Machine-learning estimates, not calculations

With surrogate r²SCAN+rVV10, we obtain for Cmc21 BaZnF4(110) on P21/c LaTaO4(001) a work of separation of 1.8 J/m².
With surrogate r²SCAN+rVV10, we obtain for Pm-3m BaSnO3(100) on Pnnm FeAs2(101) a work of separation of 2 J/m².
With surrogate r²SCAN+rVV10, we obtain for F-43m SiC(100) on Fm-3m AgBr(100) a work of separation of 2 J/m².
Calculations on the NaO(101̄0) (P6̄2m)/CuScS₂(112̄0) (P3m1) interface with surrogate r²SCAN+rVV10 yield a work of separation of 1.2 J/m².
With surrogate r²SCAN+rVV10, we obtain for the BaTe(100) (Fm3̄m)/SrN₂O₆(100) (Pa3̄) interface a work of separation of 0.3 J/m².
With surrogate r²SCAN+rVV10, we obtain for the V₆Si₅(110) (Ibam)/Sr(101̄0) (P6₃/mmc) interface a work of separation of 2.1 J/m².
Calculations on the Ru₂B₃(101̄2) (P6₃/mmc)/Hf(101̄0) (P6₃/mmc) interface with surrogate r²SCAN+rVV10 yield a work of separation of 5.4 J/m².
With surrogate r²SCAN+rVV10, we obtain for P213 PdGa(100) on Fm-3m Rh(111) a work of separation of 3.5 J/m².